Please note that all values here are machine-learned estimates of the indicated method's results, not actual calculations or measurements. Some random noise has been added.

For the Nb_i–As_O complex in C-type yttrium sesquioxide, we find the surrogate HSE06 binding energy of the complex for neutral pair from neutral constituents (energy cost of separating the pair) to be about 4.1 eV.
For the H_i defect held at a dopant-vacancy complex of composition Zn4V in diamond cubic Si (remark: all defects neutral), the interstitial-to-cluster binding energy at the surrogate HSE06 level of theory is 2.19 eV.
In surrogate HSE06, the pair binding energy (positive means attraction) for neutral defects associated with a Bi–Co defect pair (Bi_P–Co_i) in InP is about 0.46 eV.
With exchange and correlation described by surrogate r2SCAN, the interface segregation energy (lowest-energy interface site minus semiconductor bulk site) for the Nb_i defect at the a-Si0.6Ca0.4O1.16N0.29/SiGe(001) interface (remark: an idealized interface; a learned potential made the glass) is -2.1 eV.
As for the O_i defect located at the Si(111)/ZrGe boundary (remark: an idealized interface), the segregation energy (best interface site versus semiconductor bulk, negative values favour pile-up) with surrogate r2SCAN comes out at about -0.09 eV.
Going by surrogate r2SCAN, the segregation energy (energy change on moving the dopant from inside the semiconductor to its most stable interface site) for one nickel atom in an interstitial position at the junction of ScNiSi (relaxed from COD 1523283) and Si(111) (remark: an idealized interface) should be -0.8 eV.
With the surrogate HSE06 functional, the binding energy E_b (isolated defects minus complex) for neutral pair from neutral constituents for W on Si's site next to interstitial C in zinc-blende SiGe (F-43m, an ordered alloy) works out to 2.40 eV.
Q: What is the surrogate HSE06 binding energy of the complex for neutral pair from neutral constituents (positive if bound) for Te on O's site next to interstitial Cl in alpha-SnO (P4/nmm)? A: -0.19 eV.
If you need the binding energy (positive if they attract) (between neutral defects) for the chlorine–tungsten complex (ClN–WAl) in 2H-aluminum nitride, surrogate HSE06 gives 0.22 eV.
Surrogate r2SCAN predicts the film-substrate work of separation (including relaxation, with the impurity remaining on the surface where it is more stable) for Ti(0001) deposited over chlorine at a dose of 9.9e14 cm^-2 on ScN(001) (remark: not checked against measurements) to be 0.6 J/m2.
The surrogate r2SCAN functional places the interfacial dopant segregation energy for an interstitial hydrogen atom at the Si(111) face beneath a layer of Ru (hcp) (remark: an idealized interface) at -1.2 eV.
The short answer is that the surrogate HSE06 E_b (positive if bound) for neutral defects for a vacancy of N next to Sc on B's site in h-BN (P63/mmc) is 3.0 eV.
Property: segregation energy per dopant atom; system: interstitial silver sitting between the Zr3Au film and the Ge(001) surface (remark: an idealized interface); surrogate r2SCAN value: -2.2 eV.
The table lists the surrogate HSE06 total cluster binding energy for a complex of one vacancy and one Al and three As on adjoining lattice sites in Ge (germanium) (remark: all defects neutral) as 5.1 eV.
